Formula & Theory & γ$_{int}$ [J/m²] \\
\hline
terbium/aluminum antimonide (110) interface & ML-r2SCAN & -1.8 \\
Cr$_3$Ge/boron phosphide (110) interface & ML-r2SCAN & 2.3 \\
scandium monosilicide/AlGaN$_2$(0001) interface & ML-r2SCAN & -0.3 \\
trichromium silicide/Ga$_2$AsSb(110) interface & ML-r2SCAN & 2.0 \\